Surrogate-model predictions

cubic magnesium germanide (110) on a cubic carbon (111) substrate; estimated r2SCAN+rVV10; ideal work of separation (W_sep): 3 J m-2
Pnma CaSnO3(001) on I-42d ZnSiAs2(110); estimated r2SCAN+rVV10; ideal work of separation (W_sep): 1.4 J m-2
Fm-3m ThN(111) on Fm-3m Cu(111); estimated r2SCAN+rVV10; ideal work of separation (W_sep): 3.3 J m-2
P-6m2 MoP(10-10) on P-6m2 TaN(10-10); estimated r2SCAN+rVV10; ideal work of separation (W_sep): 1.1 J m-2
P63/mmc Ta2AlC(0001) on P-6m2 WC(11-20); estimated r2SCAN+rVV10; ideal work of separation (W_sep): 5.2 J m-2
tetragonal Mo3B2 (100) on a cubic cobalt monosilicide (100) substrate; estimated r2SCAN+rVV10; ideal work of separation (W_sep): 4.4 J m-2
hexagonal Nb2AlC (0001) on a rhombohedral thallium bismuth sulfide (0001) substrate; estimated r2SCAN+rVV10 (remark: this method failed a lab check: work of separation); ideal work of separation (W_sep): 1.1 J m-2
rhombohedral boron (10-11) on a t-ZrO2 (001) substrate; estimated r2SCAN+rVV10; ideal work of separation (W_sep): 2.7 J m-2